Approximate values: calculated results with some random noise added.

We report the approximate DFT-HSE06 migration barrier (along [0 0 1]) for interstitial Zr (Zrᵢ) diffusion in α-quartz GeO₂ (q=+4) as 1.21 eV.
Approximate DFT-HSE06 predicts the binding energy (positive if they attract) (Fermi level at the valence band's top) for the S_{N}-Ga_{Al} complex in wurtzite AlN (P6₃mc) to be about -0.02 eV.
The value we adopt for the approximate DFT-HSE06 binding energy (positive if they attract) (between neutral defects) of the V_{C}-As_{C} complex in diamond (C) is 9.60 eV.
Going by approximate DFT-r2SCAN, the segregation energy (from the interior of Al0.25Ga0.75N) for silicon substituted for aluminum or gallium at the interface between Al₀.₂₅Ga₀.₇₅N and the GaN(0001) substrate (2.85×10¹⁴ cm⁻²) should be 0.00 eV.
Evaluating the shift of the electron barrier for the arsenic dopant replacing silicon at site 1 of atomic plane 5 (coordinated by 4 Si) at the interface between silicon and amorphous Mo₀.₃₃Si₀.₆₇, sample 1 with approximate r²SCAN (VASP, relaxed) gives -0.98 eV.
Density functional theory with approximate PBE0 puts the binding energy (positive if they attract) (Y_La(0) + O_i(-2) → Y_La–O_i(-2)) for the Oᵢ-Y_{La} complex in hexagonal La₂O₃ at about -0.29 eV.
